# ML estimates for materials that may not exist (not simulated directly)

- Ag2Cu3Zr (space group P6/mmm): ML-r2SCAN root-mean-square Fermi velocity 4.87 ×10⁵ m/s